Surrogate-model predictions

P63/mmc NbSe2(0001) on P21/m MoTe2(001) was studied in surrogate r2SCAN+rVV10, where its ideal work of separation (W_sep) equals 0.33 J/m2.
monoclinic CoGe(110) on a tetragonal TaO2(110) substrate was studied in surrogate r2SCAN+rVV10, where its ideal work of separation (W_sep) equals 1.73 J/m2.
tetragonal TaAs(103) on an orthorhombic CsPbBr3(010) substrate was studied in surrogate r2SCAN+rVV10 (remark: this method failed a lab check: work of separation), where its ideal work of separation (W_sep) equals 0.56 J/m2.
bcc Ta(100) on a scheelite-type ZrGeO4(112) substrate was studied in surrogate r2SCAN+rVV10 (remark: this method failed a lab check: work of separation), where its ideal work of separation (W_sep) equals 3.55 J/m2.
Within surrogate r2SCAN+rVV10, P63/mmc RhTe(10-11) on Fm-3m Na2O(111) (remark: this method failed a lab check: work of separation) is found to have an ideal work of separation (W_sep) of 0.78 J/m2.
Within surrogate r2SCAN+rVV10, hexagonal YCu5(11-21) on a C40 TaGe2(10-11) substrate is found to have an ideal work of separation (W_sep) of 3.06 J/m2.
hexagonal Ru(10-11) on a L21 Co2FeAl(111) substrate was studied in surrogate r2SCAN+rVV10, where its ideal work of separation (W_sep) equals 4.9 J/m2.
Within surrogate r2SCAN+rVV10, orthorhombic Ag3Sn(021) on a trigonal SrMg2N2(0001) substrate (remark: this method failed a lab check: work of separation) is found to have an ideal work of separation (W_sep) of 1.11 J/m2.
Within surrogate r2SCAN+rVV10, Pm-3m NiAl(110) on Pm-3m ScRh3(100) is found to have an ideal work of separation (W_sep) of 4.32 J/m2.
Within surrogate r2SCAN+rVV10, rock-salt KF(100) on an orthorhombic SrV2O6(001) substrate is found to have an ideal work of separation (W_sep) of 0.34 J/m2.
Within surrogate r2SCAN+rVV10, bcc Nb(111) on a cubic FeCo(110) substrate is found to have an ideal work of separation (W_sep) of 4.26 J/m2.
Fm-3m Rb2Te(111) on P42/nmc HfO2(101) was studied in surrogate r2SCAN+rVV10, where its ideal work of separation (W_sep) equals 0.3 J/m2.
P6/mmm YCu5(0001) on Pm-3m LaB6(111) was studied in surrogate r2SCAN+rVV10, where its ideal work of separation (W_sep) equals 2.55 J/m2.
hexagonal NbB2(10-11) on a hexagonal YGa2(10-11) substrate was studied in surrogate r2SCAN+rVV10, where its ideal work of separation (W_sep) equals 2.16 J/m2.
tetragonal ZrS(001) on a tetragonal ZnP2(001) substrate was studied in surrogate r2SCAN+rVV10 (remark: this method failed a lab check: work of separation), where its ideal work of separation (W_sep) equals 0.69 J/m2.
cubic NbO(110) on a tetragonal SrGa4(112) substrate was studied in surrogate r2SCAN+rVV10, where its ideal work of separation (W_sep) equals 1.57 J/m2.
β-Ta2N(10-10) on a hcp Os(10-10) substrate was studied in surrogate r2SCAN+rVV10, where its ideal work of separation (W_sep) equals 4.98 J/m2.
Mg(0001) on Mg-ended MgB2(0001) (aluminium diboride structure) was studied in surrogate r2SCAN+rVV10 (remark: this method has passed no lab check, and failed one on pairs that react), where its separation work equals 1.48 J/m2.
Fd-3m LuIr2(111) on P4/mmm CoPt(001) was studied in surrogate r2SCAN+rVV10, where its ideal work of separation (W_sep) equals 4.52 J/m2.
Fd-3m LaRh2(111) on P4/mmm CoPt(100) was studied in surrogate r2SCAN+rVV10, where its ideal work of separation (W_sep) equals 3.37 J/m2.
Within surrogate r2SCAN+rVV10, hexagonal Zr5Si3(10-10) on a cubic CaS(100) substrate (remark: this method failed a lab check: work of separation) is found to have an ideal work of separation (W_sep) of 1.32 J/m2.
Sr(001)/YF3(001) (β-YF3 type) was studied in surrogate r2SCAN+rVV10 (remark: this method failed a lab check: a work of adhesion's change between two substrates), where its separation work equals 0.77 J/m2.
rhombohedral PdCoO2(0001) on a tetragonal Co2B(101) substrate was studied in surrogate r2SCAN+rVV10, where its ideal work of separation (W_sep) equals 4.85 J/m2.
hexagonal PtSb(10-10) on a β-NaN3(01-12) substrate was studied in surrogate r2SCAN+rVV10 (remark: this method failed a lab check: work of separation), where its ideal work of separation (W_sep) equals 0.26 J/m2.